Surrogate-model predictions

β-Ga2O3 (C2/m), vacancy of Ga next to interstitial O
functional: ML-predicted HSE06
remark: shallow levels aren't counted
ε(-2/-3) referenced to the valence band edge: 2.91 eV

HfSiO4 (I41/amd), 1NN complex of Ge at a site normally held by Si with the V_O defect
functional: ML-estimated HSE06
remark: shallow levels aren't counted
transition level above valence band (+2/0): 2.81 eV

w-AlN, carbon interstitial paired with an extra, interstitial carbon atom
functional: estimated HSE06
remark: shallow levels aren't counted
location of ε(+2/0) above the valence band edge: 2.03 eV

Hf0.5Zr0.5O2 in hafnia's polar orthorhombic form, with Hf and Zr in alternate (001) planes, complex of N replacing an O atom and a Cr_i interstitial
functional: ML-HSE06
remark: shallow levels aren't counted
E(0/-1) − E_VBM: 4.05 eV

4H-SiC, nearest-neighbour configuration of a single Be atom replacing Si and Bi substituting for C
functional: surrogate HSE06
remark: shallow levels aren't counted
0/-1 level relative to the VBM: 1.37 eV

rhombohedral LaAlO3, Ga_La-Re_La complex
functional: ML-estimated HSE06
remark: shallow levels aren't counted
transition level above valence band (+3/+2): 1.71 eV

monoclinic HfO2, nearest-neighbor pair of interstitial nitrogen and calcium in place of one hafnium atom
functional: ML-estimated HSE06
remark: shallow levels aren't counted
transition level above valence band (-1/-3): 3.22 eV

zinc-blende GaAs, single In atom replacing Ga as a nearest neighbour of Na substituting for Ga
functional: estimated HSE06
remark: shallow levels aren't counted
transition level above valence band (-1/-2): 0.35 eV

α-quartz SiO2, nearest-neighbor pair of N substituting for O and Be replacing a Si atom
functional: estimated HSE06
remark: shallow levels aren't counted
transition level for -2/-3 relative to the VBM: 6 eV

bixbyite In2O3, Si at a site normally held by In next to Ca occupying one In site
functional: ML-HSE06
remark: shallow levels aren't counted
ε(+1/0) referenced to the valence band edge: 0.7 eV

bulk 2H-WSe2, nearest-neighbour pair of F at a site normally held by Se and O occupying one Se site
functional: surrogate HSE06
remark: shallow levels aren't counted
thermodynamic charge transition level (+1/0) from the valence band: 0.82 eV

h-BN, Hf on B's site next to interstitial O
functional: ML-HSE06
remark: shallow levels aren't counted
ε(+1/-1) − E_V: 2.03 eV

α-Al2O3, nearest-neighbour pair of interstitial Cu and the C-on-O substitution
functional: ML-HSE06
remark: shallow levels aren't counted
-1/-3 level, VBM-referenced: 8.07 eV

zinc-blende GaP (F-43m), Ta at a site normally held by Ga immediately neighbouring Zn at a site normally held by Ga
functional: ML-HSE06
remark: shallow levels aren't counted
E(+1/0) − E_VBM: 1.13 eV

monoclinic ZrO2, Se occupying one O site immediately neighbouring Ge at a site normally held by Zr
functional: estimated HSE06
remark: shallow levels aren't counted
energy of the 0/-2 transition above the valence band top: 4.01 eV

zinc-blende AlAs, V_Al vacancy paired with the Al vacancy
functional: ML-predicted HSE06
remark: shallow levels aren't counted
+1/0 ionization level above the VBM: 0.12 eV

silicon, Pd on the Si site paired with substitutional S on the Si sublattice
functional: ML-HSE06
remark: shallow levels aren't counted
transition level above valence band (+2/+1): 0.24 eV

α-GaN, Hf substituting for Ga next to an interstitial H atom
functional: estimated HSE06
remark: shallow levels aren't counted
+2/0 thermodynamic level (from VBM): 2.1 eV

beta-Si3N4, Be in place of one Si atom next to Si on the N site
functional: ML-predicted HSE06
remark: shallow levels aren't counted
E(+1/0) − E_VBM: 2.53 eV

zinc-blende InP, nearest-neighbour configuration of Mg at a site normally held by In and As substituting for In
functional: ML-HSE06
remark: shallow levels aren't counted
transition level above valence band (+1/0): 0.87 eV

alpha-SnO (P4/nmm), Ge_Sn-C_i pair
functional: ML-predicted HSE06
remark: shallow levels aren't counted
ε(+2/0) above the valence band maximum: 0.49 eV

hexagonal La2O3 (P-3m1), Fe on the La site beside a C_O substitution
functional: estimated HSE06
remark: shallow levels aren't counted
ε(+5/+3) referenced to the valence band edge: 2.42 eV

Si2N2O (Cmc21), Ge_Si-Be_i pair
functional: estimated HSE06
remark: shallow levels aren't counted
+2/0 thermodynamic level (from VBM): 3.04 eV